Surrogate-model predictions

When hexagonal TiSe (10-10) on a rhombohedral LaCuO<sub>3</sub> (01-12) substrate is calculated with ML-predicted r²SCAN+rVV10, the work of separation is 3.77 J m-2.